Surrogate-model predictions

Within ML-predicted r2SCAN+rVV10, P4/nmm SrHCl(001) deposited on Fm-3m LiF(100) is found to have a work of separation of 0.2 J/m².
Pm-3m SrHg(111) deposited on I4/mcm Ta2Ni(110) was studied in ML-predicted r2SCAN+rVV10, where its work of separation equals 2.51 J/m².
Within ML-predicted r2SCAN+rVV10, Pm-3m BaNbO3(100) deposited on Im-3m Nb(111) is found to have a work of separation of 2.92 J/m².
Pm-3m TmAu(100) on P63/mmc La(0001) was studied in ML-predicted r2SCAN+rVV10, where its work of separation equals 2.63 J/m².
Within ML-predicted r2SCAN+rVV10, Fd-3m ZnGa2O4(100) on I-4 ZnAl2Te4(100) is found to have a work of separation of 1.29 J/m².
Within ML-predicted r2SCAN+rVV10, Pnma Ni2Si(001) deposited on P4/mbm RbAlF4(100) (remark: this method failed a lab check: work of separation) is found to have a work of separation of 0.48 J/m².
Fm-3m CaF2(111) deposited on I-42d CuInS2(101) was studied in ML-predicted r2SCAN+rVV10, where its work of separation equals 0.43 J/m².
Within ML-predicted r2SCAN+rVV10, P6_3/mmc Zr(10-11) deposited on I-42d AgGaTe2(101) (remark: this method failed a lab check: work of separation) is found to have a work of separation of 2.38 J/m².
Within ML-predicted r2SCAN+rVV10, P-31m CaSb2O6(10-12) deposited on I4/mmm RbAgO(110) is found to have a work of separation of 0.81 J/m².
Within ML-predicted r2SCAN+rVV10, Pm-3m Pd3Sn(100) deposited on I4/mmm BaO2(001) (remark: this method failed a lab check: work of separation) is found to have a work of separation of 0.93 J/m².
the Pd(001)/LaGaO3(010) (orthorhombic perovskite structure) interface was studied in ML-predicted r2SCAN+rVV10 (remark: this method failed a lab check: a work of adhesion's change between two substrates), where its work of separation equals 2.04 J/m².
Within ML-predicted r2SCAN+rVV10, Fm-3m Ca(111) deposited on R3m MoS2(0001) (remark: this method failed a lab check: work of separation) is found to have a work of separation of 1.4 J/m².